According to ML-r2SCAN+rVV10 with HSE06 band edges, the rhodium (110)/1L-GaTe junction (remark: this method failed a lab check) has an n-SBH of 0.86 eV.
According to ML-r2SCAN+rVV10 with HSE06 band edges, the zirconium silicon sulfide/1L-PdSe₂ junction (remark: this method failed a lab check) has an n-SBH of 1.10 eV.
At the ML-r2SCAN+rVV10 with HSE06 band edges level, monolayer WSSe (Se side down) on NiSi2(111) (remark: this method failed a lab check) shows an n-SBH of 1.13 eV.
At the ML-r2SCAN+rVV10 with HSE06 band edges level, the platinum (111)/1L-InSe junction (remark: this method failed a lab check) shows an n-SBH of 0.65 eV.